Ga2Se3 (Cc), (021) surface, from the bulk band edges by ML-r2SCAN+rVV10 -> ionization energy 5.82 eV